{"compound": "MgAg2SiTe4", "space_group": "I-42m", "method": "ML-r2SCAN+rVV10 shifted to the HSE06 gap", "refractive index at 589 nm": 3.2}
{"compound": "Hg3Sr4Cl14", "space_group": "P-62m", "method": "ML-r²SCAN", "largest thickness coupling k2 [%]": 1.8}
{"compound": "GaBa2NaS4", "space_group": "P21/m", "method": "ML-r2SCAN+rVV10", "estimated gap slope with log volume [eV]": 2.3}
{"compound": "InZr4Si", "space_group": "P4/mcc", "method": "ML-r²SCAN", "reflectance (650 nm) [%]": 53}
{"compound": "EuBi6P5RuO23", "space_group": "P-1", "method": "ML-r2SCAN shifted to the HSE06 gap", "direct absorption at 589 nm [per μm]": 0}
{"compound": "MnSr5Zn4", "space_group": "P4/mmm", "method": "ML-r²SCAN", "width of hyperbolic range [eV]": 0.00}
{"compound": "Pd5Ag2Al7Sr8", "space_group": "C2221", "method": "ML-r²SCAN", "daylight through a 10 nm film [%]": 37}
{"compound": "Sr3Ca57MgIn19", "space_group": "Cmmm", "method": "ML-r²SCAN", "plasmonic quality −ε1/ε2 at 633 nm": 0.7}
{"compound": "PbAg2Ca3", "space_group": "Cmcm", "method": "ML-r²SCAN", "density [g/cm³]": 5.5}
{"compound": "PbSnU2Li4Se8", "space_group": "P-1", "method": "ML-HSEsol", "estimated least direct gap [eV]": 1.5}
{"compound": "Co3Al", "space_group": "I4/mmm", "method": "ML-r²SCAN", "states at Fermi level [per eV per atom]": 0.57}
{"compound": "TlGa2Y6", "space_group": "P-62m", "method": "ML-r²SCAN", "formation energy with spin-orbit coupling [eV/atom]": -0.5}